# Machine-learning estimates for materials that may not exist

We ran ML-r²SCAN on a Be/ZnO(0001) Schottky contact and found that its interfacial energy is -4.71 J m⁻². When Lu2Mg3Co3Ge3 [P-4m2] is calculated with ML-r²SCAN, the shear modulus G is 53 GPa.